CrB-type TaB(111)/orthorhombic Sn2S3(101) contact by ML-r²SCAN+rVV10 with HSE06 band edges (remark: this method failed a lab check) -> electron Schottky barrier 0.56 eV
cubic ZrN(100)/rhombohedral NaBiO3(0001) contact by ML-r²SCAN+rVV10 with HSE06 band edges (remark: this method failed a lab check) -> electron Schottky barrier -0.63 eV